# Output of a DFT surrogate (not simulated directly)

Compound	Symmetry	Case	Theory	Remark	Result
SrCa₂Bi₂Co₂	R3̄m, no. 166	-	ML-r2SCAN meta-GGA	-	bulk modulus 41.2 GPa
R3̄m PdCoO₂(0001) on a P6₃/mmc Hf(0001) substrate	-	-	ML-r2SCAN+rVV10	this method failed a lab check	work of separation 6.49 J/m²
junction between NaSbO₃ and PbSn₀.₅Ti₀.₅O₃, strained to PrScO₃ (001)	-	-	an ML model of a dielectric-dependent hybrid+SOC	this method failed a lab check	hole barrier from the first layer into the second -1.33 eV
Tl3Ag3W2O6F6	R-3	S on F's site	ML-HSE06 hybrid DFT	further charges may be stable	transition level above valence band (0/-1) 1.15 eV
AlGaAs₂(110) covered by YGe	-	-	ML-r2SCAN meta-GGA	-	interface energy -0.32 J/m²
TbPt2In	P63/mmc	-	ML-r2SCAN meta-GGA	-	plasma frequency 4.82 eV
In₇Zr₁₀N₁₅	P3̄m1, no. 164	neutral N-site vacancy (VN), under nitrogen-rich conditions	ML-r2SCAN meta-GGA	-	formation energy 2.02 eV
HgCd₄Se₅(112̄0)	R3m, no. 160	-	ML-r2SCAN meta-GGA	-	ionization potential 5.87 eV
Rb₁₂Zn₁₇GeS₂₄	C2, no. 5	Rb-site vacancy (VRb)	ML-r2SCAN with HSE06 band edges	further charges may be stable	transition level above valence band (0/-1) 0.70 eV
CuPtGa	Pbca, no. 61	-	ML-r2SCAN meta-GGA	-	bulk modulus 172 GPa
TiS₃O₈	P3₁21, no. 152	neutral O-site vacancy (VO), under oxygen-rich conditions	ML-HSE06 hybrid DFT	-	formation energy 2.43 eV
Ta₂VSn	Ama2, no. 40	-	ML-r2SCAN meta-GGA	-	bulk modulus 171 GPa